Estimated by a model fitted to DFT

crystal & theory & remark & result \\
\hline
cubic K2PtCl6(100) grown on cubic OsSi(100) & ML-predicted r2SCAN+rVV10 & - & work of separation per unit area 1.12 J m-2 \\
ZnTiO3(10−14)–Pd(001) interface & ML-predicted r2SCAN+rVV10 & this method failed a lab check: a work of adhesion's change between two substrates & interface separation energy 1.24 J m-2 \\
Fm-3m Mg2Sn(110) on Pnma Sb2Se3(100) & ML-predicted r2SCAN+rVV10 & - & work of separation per unit area 0.5 J m-2 \\
tetragonal Cs2HgO2(110) grown on orthorhombic Sr3As4(010) & ML-predicted r2SCAN+rVV10 & - & work of separation per unit area 0.77 J m-2 \\
hexagonal Cd(0001) grown on trigonal Li2ZrF6(20-21) & ML-predicted r2SCAN+rVV10 & this method failed a lab check: work of separation & work of separation per unit area 0.19 J m-2 \\
orthorhombic Sr2Ge(001) grown on aragonite-type LaBO3(100) & ML-predicted r2SCAN+rVV10 & - & work of separation per unit area 1.36 J m-2 \\
rock-salt ThP(100) grown on cubic NaF(100) & ML-predicted r2SCAN+rVV10 & this method failed a lab check: work of separation & work of separation per unit area 0.44 J m-2 \\
Fm-3m NaI(100) on F-43m CdTe(100) & ML-predicted r2SCAN+rVV10 & - & work of separation per unit area 0.37 J m-2 \\
orthorhombic HfSi2(010) grown on body-centered tetragonal In(001) & ML-predicted r2SCAN+rVV10 & - & work of separation per unit area 2.02 J m-2 \\
rhombohedral NiTiO3(0001) grown on trigonal HfSe2(0001) & ML-predicted r2SCAN+rVV10 & - & work of separation per unit area 0.67 J m-2 \\
tetragonal TiAl(001) grown on cubic SrO(100) & ML-predicted r2SCAN+rVV10 & this method failed a lab check: work of separation & work of separation per unit area 1.32 J m-2 \\
tetragonal BaNb7O9(001) grown on hexagonal Ru(10-10) & ML-predicted r2SCAN+rVV10 & - & work of separation per unit area 2.52 J m-2 \\
P63/mmc Zr3Al3C5(0001) on Fm-3m YPo(100) & ML-predicted r2SCAN+rVV10 & - & work of separation per unit area 1.74 J m-2 \\
hexagonal NiAs(10-10) grown on cubic BeSe(100) & ML-predicted r2SCAN+rVV10 & this method failed a lab check: work of separation & work of separation per unit area 0.58 J m-2 \\
tetragonal Ti2N(110) grown on tetragonal Sn(101) & ML-predicted r2SCAN+rVV10 & - & work of separation per unit area 3.56 J m-2 \\
Fm-3m Co2MnSn(111) on P-4m2 AlGaAs2(100) [zincblende (110)] & ML-predicted r2SCAN+rVV10 & this method failed a lab check: work of separation & work of separation per unit area 2.79 J m-2 \\
orthorhombic FeAl6(100) grown on MoSi2-type TaNi2(001) & ML-predicted r2SCAN+rVV10 & - & work of separation per unit area 4.2 J m-2 \\
rhombohedral SrCN2(11-20) grown on rhombohedral BaTiO3(11-20) & ML-predicted r2SCAN+rVV10 & - & work of separation per unit area 1.04 J m-2 \\
CsCl-type YbIn(110) grown on marcasite-type NiSb2(101) & ML-predicted r2SCAN+rVV10 & - & work of separation per unit area 1.7 J m-2 \\
monoclinic ZnV2O6(201) grown on tetragonal SrO2(001) & ML-predicted r2SCAN+rVV10 & - & work of separation per unit area 0.46 J m-2 \\
P63/mmc Ti(0001) on P63/mmc BaAgSb(0001) & ML-predicted r2SCAN+rVV10 & this method failed a lab check: work of separation & work of separation per unit area 0.77 J m-2 \\
hcp Er(0001) grown on cubic SrO(100) & ML-predicted r2SCAN+rVV10 & this method failed a lab check: work of separation & work of separation per unit area 1.21 J m-2 \\
Cmcm TiSi2(010) on P4/mmm K2PdCl4(001) & ML-predicted r2SCAN+rVV10 & this method failed a lab check: work of separation & work of separation per unit area 1.68 J m-2 \\
cubic RhSi(110) grown on orthorhombic CoGe2(201) & ML-predicted r2SCAN+rVV10 & - & work of separation per unit area 2.56 J m-2 \\
P63/mmc Mg(0001) on Cmcm Y3Ge4(001) & ML-predicted r2SCAN+rVV10 & - & work of separation per unit area 1.39 J m-2 \\
orthorhombic ZrGe2(010) grown on C15 ZrW2(110) & ML-predicted r2SCAN+rVV10 & - & work of separation per unit area 4.14 J m-2 \\
tetragonal LaOF(001) grown on cubic GaAs(110) & ML-predicted r2SCAN+rVV10 & - & work of separation per unit area 0.95 J m-2 \\
rhombohedral Ba2NF(01-12) grown on tetragonal TlInSe2(100) & ML-predicted r2SCAN+rVV10 & - & work of separation per unit area 0.43 J m-2 \\
cubic YZn(110) grown on antiperovskite Ti3InN(100) & ML-predicted r2SCAN+rVV10 & - & work of separation per unit area 2.44 J m-2 \\
cubic GaSb(110) grown on orthorhombic Rh2S3(010) & ML-predicted r2SCAN+rVV10 & - & work of separation per unit area 1.38 J m-2 \\
P42/mnm MoO2(001) on Pm-3m ZrRh3(100) & ML-predicted r2SCAN+rVV10 & - & work of separation per unit area 2.8 J m-2 \\
Pm-3m ScAl3(111) on P63/mmc RhTe(10-10) & ML-predicted r2SCAN+rVV10 & - & work of separation per unit area 1.75 J m-2 \\